Note: every value here is a machine-learned estimate of the named method's result; none was calculated or measured. Some random noise has been added.

Applied to an overlayer of W(110) on Ta-ended TaN(0001) (tungsten carbide structure) with Cl at an areal density of 12.4 nm^-2 at the buried interface (remark: not checked against measurements), surrogate r2SCAN gives the relaxed separation work (lower of the values for leaving the impurity on the film or on the substrate) as about 1.0 J/m².
In this work, the relaxed adhesion energy (work per area to split the interface, minimized over which surface keeps the impurity) for an overlayer of Rh(111) on TiO2(110) (rutile structure) with S at 0.25 monolayer coverage at the buried interface (remark: this method failed a lab check: a work of adhesion's change between two substrates) at the surrogate r2SCAN+rVV10 level is 0.4 J/m².
The surrogate r2SCAN number for the relaxed separation work (lower of the values for leaving the impurity on the film or on the substrate) of the Cu(111)/rock salt-type CaO(001) boundary decorated with C at an areal density of 5.0 nm^-2 (remark: not checked against measurements) is 0.6 J/m2.
Surrogate r2SCAN | Zr(0001) bonded to Hf-ended HfB2(0001) (aluminium diboride structure) with 3.4 Zr atoms per square nanometre in between (remark: not checked against measurements) | interfacial work of separation (both surfaces relaxed, impurity retained by the one that binds it more strongly) | about 3.91 J/m²
At the surrogate r2SCAN+rVV10 level, the relaxed work of separation for Cu(111)/TaN-ended ε-TaN-type TaN(11-21) with 5.7e14 atoms/cm² of F between film and substrate (remark: this method has passed no lab check, and failed one on pairs that react) is about 0.50 J/m².
Surrogate r2SCAN+rVV10 relaxed work of separation for the Cu(001)/Pd2Si(11-21) (Fe2P structure) junction incorporating 8.5 B atoms per square nanometre (remark: this method has passed no lab check, and failed one on pairs that react): about 2.47 J/m².
If you need the work of separation (relaxed separated slabs minus the joined interface, per unit area, with the impurity on its preferred side) for Al3Sc(111) deposited over 12.3 B atoms per square nanometre on Al-ended 211 MAX-type Ta2AlC(0001) (remark: this method has passed no lab check, and failed one on pairs that react), surrogate r2SCAN+rVV10 gives 2.7 J/m2.
Here the interfacial work of separation (both surfaces relaxed, impurity retained by the one that binds it more strongly) for β-gallia-type Ga2O3(010) coated with Al(001), with H at a dose of 2.9e14 cm^-2 at the boundary (remark: this method failed a lab check: a work of adhesion's change between two substrates) is given by surrogate r2SCAN+rVV10 as about 1.9 J/m2.
Q: What is the surrogate r2SCAN+rVV10 separation energy per unit area (after relaxation, impurity kept on the side that minimizes the energy) for an overlayer of Sn(100) on Ga2O3(100) (β-gallia structure) with 0.25 ML of F at the buried interface (remark: this method failed a lab check: a work of adhesion's change between two substrates)? A: 0.48 J/m2.
For the interface between Os(0001) and TiSi2(010) (C54 structure) containing 1.1e15 atoms/cm² of N (remark: this method has passed no lab check, and failed one on pairs that react), the relaxed work of separation expected from surrogate r2SCAN+rVV10 is about 2.3 J/m².
Entry for a film of Au(001) on NaCl(110) (rock salt structure) with an amount of O equivalent to 0.31 ML at the interface (remark: not checked against measurements): surrogate r2SCAN relaxed separation energy per unit area = about 0.30 J/m².
According to surrogate r2SCAN+rVV10, the relaxed separation work (lower of the values for leaving the impurity on the film or on the substrate) for the Rh(001)/rutile-type TiO2(110) junction incorporating S at a dose of 3.9e14 cm^-2 (remark: this method failed a lab check: a work of adhesion's change between two substrates) equals 0.3 J/m².
